Surrogate-model predictions

Task: estimate the surrogate r²SCAN+rVV10 result for tetragonal Nb₅Se₄ (100) on a cubic ScNiSb (110) substrate (remark: this method failed a lab check: work of separation).
Answer: work of separation 1.23 J/m²

Q: What does surrogate r²SCAN+rVV10 give for tetragonal TaAs (001) on a chalcopyrite MgGeAs₂ (110) substrate (remark: this method failed a lab check: work of separation)?
A: The work of separation is 2.69 J/m².